Properties predicted by machine learning for known or invented materials.

monoclinic Ba3AuSn3 (space group C2/m) / ML-DFT (r2SCAN) / electronic density of states at the Fermi level N(E_F) 0.36 per eV per atom
orthorhombic Ti5Y (space group Cmmm) / ML-DFT (r2SCAN) / imaginary part of the dielectric constant due to interband transitions at 5 eV 5.6
In3GaO6 (space group R-3), N on O's site / ML-hybrid DFT (HSE06) (remark: further charges may be stable) / (+/0) charge transition level below the CBM 1.8 eV
monoclinic Ba15SrO4F24 (space group Cm) / ML-DFT (r2SCAN) / net magnetization 0.00 μ_B/atom
Rb4Si15Sb5 (space group I4/mcm) / ML-r²SCAN+rVV10 / maximum ρλ over the transport axes 130 ×10⁻¹⁶ Ω m²
orthorhombic ZrIrAu (space group Cmcm) / ML-DFT (r2SCAN) / SOC-corrected cohesive energy 5.9 eV atom⁻¹
Re6CoAl (space group Pm-3) / ML-DFT (r2SCAN) / plasmonic FOM (−Re ε/Im ε) at 633 nm 0.1
triclinic C18H14O2Se2 (space group P-1) / ML-r²SCAN+SOC / valence-band spin splitting 0.0 meV